formula; symmetry; method; remark; result
KScMo2O8; P-3m1, No. 164; ML-hybrid DFT (HSE06); -; estimated minimum vertical gap between the valence and conduction bands 5.20 eV
Y2Cu4GeSi3; P-4m2, No. 115; ML-DFT (r2SCAN); -; rms band velocity at the Fermi level 7.10 ×10⁵ m/s
IrMn2O6; Cmmm, No. 65; ML-DFT (r2SCAN); -; magnon bandwidth W 172 meV
InSnMgSiOx glass (In:Sn:Mg:Si = 57:20:13:10); -; ML-r2SCAN+rVV10; a learned potential made the glass; average bond distance 2.084 Å